ML-r2SCAN gives orthorhombic Ba$_{4}$Y$_{2}$Ni$_{7}$O$_{14}$ [Cmmm] a heat of formation of -2.15 eV atom⁻¹. ML-r2SCAN predicts that trigonal Nb$_{7}$Ni$_{7}$AgSn [P$\bar{3}$m1] has a heat of formation of -0.13 eV atom⁻¹.